Learned estimates of DFT results for known or invented materials.

When amorphous (SiO₂)₀.₆₇₁(Al₂O₃)₀.₁₅₆(TiO₂)₀.₁₇₃ is calculated with ML-DFT (r2SCAN) (remark: a learned potential made the glass), the static relative permittivity is 5.8.

We ran ML-DFT (r2SCAN) on amorphous As₄₂Sb₁₁S₄₇ (remark: a learned potential made the glass) and found that its static relative permittivity is 13.